Formula, Space group, Case, Method, Remark, Result
Ru5InSi4, Pn-3, -, ML-HSE06+D3, -, heat of formation -0.6 eV atom⁻¹
ZnBeSi2N4, I-4, Mg_Si defect, ML-hybrid DFT (HSE06), further charges may be stable, (+1/0) thermodynamic transition level above the valence band edge 0.7 eV
MnIr2Ga2Al, P4mm, -, ML-DFT (r2SCAN), -, estimated energy band gap 0.0 eV
amorphous Hf0.6Y0.4O1.54N0.17 on GaN, -, -, ML-r2SCAN with hybrid band edges, a learned potential made the glass; this method failed a lab check, conduction-band edge of Hf0.6Y0.4O1.54N0.17 above that of GaN 1.5 eV
Be3CN3, P6_3/mmc, N_C defect, ML-r2SCAN with HSE06 band edges, further charges may be stable, (+1/0) thermodynamic transition level above the valence band edge 1.0 eV
YIr on BAs(110), -, -, ML-r2SCAN with HSE06 band edges, this method failed a lab check, Schottky barrier Φn 1.4 eV
Ti(0001) on SiC(11−20) (4H structure), -, -, ML-r2SCAN+rVV10 with HSE06 band edges, -, Schottky barrier Φn 1.3 eV
Pb(001) on ZnO(10−10) (wurtzite structure), -, -, ML-r2SCAN+rVV10 with HSE06 band edges, -, Schottky barrier Φn -0.1 eV
Ge0.90625Sn0.09375/In0.6875Ga0.3125P on Ge(110), -, -, ML-HSE06 with spin–orbit coupling, this method failed a lab check, conduction-band edge of In0.6875Ga0.3125P above that of Ge0.90625Sn0.09375 0.2 eV
In7AlP8, F-43m, Sn on In's site, ML-DD-RSH-CAM, further charges may be stable, (+1/0) thermodynamic transition level above the valence band edge 1.8 eV
V(110)–Sn-terminated CaSnO3(010) (orthorhombic perovskite type) interface, -, -, ML-r2SCAN+rVV10 with HSE06 band edges, -, Schottky barrier Φn 0.5 eV
CaGa2S4, Fddd, Cr on Ga's site, ML-hybrid DFT (HSE06), further charges may be stable, acceptor ionization energy (0/-1) 2.0 eV
"amorphous Ge–Si–Te (17 at.% Ge, 3 at.% Si and 80 at.% Te)", -, -, ML-r2SCAN+D3, a learned potential made the glass, energy of formation per atom 0.1 eV atom⁻¹
Ni3FePb2(PO4)6, R3, -, ML-r2SCAN+U, -, unscreened plasma frequency 0.6 eV
TiNi3 on top of CdZnTe2(001), -, -, ML-DFT (r2SCAN), -, interfacial energy 1.3 J m⁻²
AgNbO3/Sr0.5Pb0.5SnO3 on BiLuO3(001), -, -, an ML model of a dielectric-dependent hybrid with spin–orbit coupling, this method failed a lab check, valence-band edge of AgNbO3 above that of Sr0.5Pb0.5SnO3 0.4 eV
CaSnF6, R-3, V_F defect, ML-DD-RSH-CAM, further charges may be stable, (+1/0) thermodynamic transition level above the valence band edge 8.8 eV
GaN covered by amorphous Sc0.5Ti0.5O1.27N0.32, -, -, ML-r2SCAN with hybrid band edges, a learned potential made the glass; this method failed a lab check, conduction-band edge of Sc0.5Ti0.5O1.27N0.32 above that of GaN 0.6 eV
fergusonite GdNbO4, -, "Gd_Nb + Nb_Gd antisite pair, charge: 0", ML-DFT (r2SCAN), -, swap energy ΔE_swap for two nearby atoms 2.6 eV
monolayer ZrNCl on ZrSiSe, -, -, ML-r2SCAN+rVV10 with HSE06 band edges, this method failed a lab check, Schottky barrier Φn 0.4 eV
Y6N3OS2, C2/m, -, ML-DFT (r2SCAN), -, B0 137 GPa
MgIn2S4, I-42m, "In on S's site, in the growth that favours it most", ML-r2SCAN+rVV10 with HSE06 band edges, further charges may be stable, defect formation energy at mid-gap 1.9 eV
Gd8Nb7O28(PO4), C2, -, ML-hybrid DFT (HSE06), -, estimated energy band gap 5.2 eV
amorphous Ti0.9Y0.1O1.95 on monolayer MoTe2, -, -, ML-r2SCAN with hybrid band edges, a learned potential made the glass; this method failed a lab check, conduction-band edge of Ti0.9Y0.1O1.95 above that of MoTe2 0.0 eV
SrGeSeO6, P312, (0001)-oriented surface, ML-DFT-PBEsol, -, surface energy σ 1.0 J m⁻²
Mg2Bi4C3, P-3m1, (01-11)-oriented surface, ML-DFT (r2SCAN), -, surface energy σ 0.3 J m⁻²
amorphous Si-Zr-O (cation ratio Si:Zr = 96:4), -, -, ML-r2SCAN+rVV10, a learned potential made the glass, ΔE_form -3.0 eV atom⁻¹
Mg3Cu8Sn, R3m, -, ML-DFT (r2SCAN), -, B0 110 GPa
CaGeWO6, Pna2_1, -, ML-r2SCAN+rVV10, -, estimated energy band gap 3.3 eV
solid solution of lanthanum in cobalt at a temperature of 450 K, -, -, ML-DFT (r2SCAN), -, Gibbs free energy of grain boundary segregation -2.0 eV
NaBiS2, P2/c, "(001) surface, from the bulk band edges", ML-r2SCAN+rVV10, -, ionization potential (IP) 4.9 eV
CsSbP2S7, C2, -, ML-hybrid DFT (HSE06), -, estimated energy band gap 2.9 eV